Surrogate-model predictions

ML-predicted HSE06 hybrid DFT predicts that a tellurium–germanium defect pair (Te_{Si}–Ge_{Si}) in 4H-SiC has a binding energy Eb (energy released on pairing) for Fermi energy at mid-gap of -0.06 eV.

ML-estimated HSE06 hybrid DFT gives an yttrium–nickel defect pair (Y_{Hf}–Ni_{Hf}) in ferroelectric orthorhombic HfO2 (remark: shallow levels aren't counted) a double acceptor level (1-/2-) below Ec of 4.26 eV.